A fitted model's guesses for materials that may not exist (not simulated directly).

## Zr5Co9P7 [Amm2]
ML-r²SCAN results
bulk modulus: 203 GPa

## BeSnN2 [I-42d], temperature: 300
ML-r2SCAN+rVV10 results
κ_L (avg., isotopically pure, 300 K, r2SCAN-BTE): 32.1 W m-1 K-1